Neither calculated nor measured, every value below is a machine-learned model's estimate of what the named method would find. Some random noise has been added.

The value we adopt for the ML-predicted r2SCAN+rVV10 relaxed separation work (lower of the values for leaving the impurity on the film or on the substrate) of iridium (111)/germanium dioxide (0001) (quartz structure) with F at 0.85 monolayer coverage between film and substrate (remark: this method failed a lab check: a work of adhesion's change between two substrates) is 0.38 J/m^2.
Our ML-predicted DFT-r2SCAN estimate of the work of separation (relaxed separated slabs minus the joined interface, per unit area, with the impurity on its preferred side) for a layer of Al3Sc (111) on a substrate of titanium monosilicide (001) (FeB type) with 5.7 atoms/nm² of Cl sandwiched between them (remark: not checked against measurements) is 0.5 J/m^2.
In this work, the relaxed work of adhesion for thallium (0001) deposited over a sheet density of 6.7e14 F atoms per cm² on B-ended tantalum diboride (0001) (aluminium diboride type) (remark: this method has passed no lab check, and failed one on pairs that react) at the ML-predicted r2SCAN+rVV10 level is 0.9 J/m^2.
Based on ML-predicted r2SCAN+rVV10, the relaxed separation work (lower of the values for leaving the impurity on the film or on the substrate) for a film of platinum (111) on strontium fluoride (110) (fluorite type) with 5.7 atoms of F per square nanometre at the interface (remark: this method failed a lab check: a work of adhesion's change between two substrates) is estimated at about 0.82 J/m^2.
[ML-predicted r2SCAN+rVV10] The relaxed interfacial work of separation for cadmium (0001)/calcium oxide (110) (rock salt type) with F at a dose of 3.5e14 cm^-2 between film and substrate (remark: this method failed a lab check: a work of adhesion's change between two substrates) is 2.00 J/m^2.
Evaluating the work of separation for the tin (100)/zirconia (210) (polar orthorhombic hafnia structure) junction incorporating 3.4 atoms/nm² of N (remark: not checked against measurements) with ML-predicted DFT-r2SCAN gives 0.84 J/m^2.
For reference, the ML-predicted DFT-r2SCAN work of separation (relaxed separated slabs minus the joined interface, per unit area, with the impurity on its preferred side) for a film of platinum (001) on tellurium dioxide (101) (paratellurite type) with 7.0 atoms of Cl per square nanometre at the interface (remark: not checked against measurements) is 0.0 J/m^2.
The value we adopt for the ML-predicted r2SCAN+rVV10 relaxed interfacial work of separation of the CuAu (101)/diniobium carbide (01-11) (anti-CdI2 type) boundary decorated with 7.5 atoms of C per square nanometre (remark: this method has passed no lab check, and failed one on pairs that react) is about 2.46 J/m^2.
[ML-predicted r2SCAN+rVV10] The work of separation (relaxed, with the impurity staying on whichever surface gives the lower energy) for tantalum carbide (001) (rock salt type) coated with thallium (0001), with a sheet density of 6.0e14 Cl atoms per cm² at the boundary (remark: this method has passed no lab check, and failed one on pairs that react) is 0.8 J/m^2.
In this work, the work of separation (relaxed, with the impurity staying on whichever surface gives the lower energy) for copper (001)/tantalum disilicide (0001) (C40 type) with 7.6e14 H atoms per square centimetre between film and substrate (remark: this method has passed no lab check, and failed one on pairs that react) at the ML-predicted r2SCAN+rVV10 level is about 2.2 J/m^2.
The ML-predicted DFT-r2SCAN functional places the relaxed separation work (lower of the values for leaving the impurity on the film or on the substrate) for Zr-ended zirconium diboride (0001) (aluminium diboride type) covered first with 1/3 ML of F and then with iron (110) (remark: not checked against measurements) at 1.53 J/m^2.
The table lists the ML-predicted DFT-r2SCAN work of separation (relaxed, with the impurity staying on whichever surface gives the lower energy) for an overlayer of palladium (111) on titanium nitride (110) (rock salt type) with H impurities at 9.1e14 cm⁻² at the buried interface (remark: not checked against measurements) as 1.9 J/m^2.
Note on the iridium (111)/zirconia (111) (baddeleyite structure) interface with 2.0 atoms/nm² of N (remark: this method failed a lab check: a work of adhesion's change between two substrates): interfacial work of separation with ML-predicted r2SCAN+rVV10 is about 1.07 J/m^2.
Question: For Al3Sc (111)/VSi-ended trivanadium silicide (001) (A15 type) with 6.9 Mg atoms per square nanometre between film and substrate (remark: this method has passed no lab check, and failed one on pairs that react), what is the interfacial work of separation (both surfaces relaxed, impurity retained by the one that binds it more strongly) in ML-predicted r2SCAN+rVV10? Answer: 1.59 J/m^2.
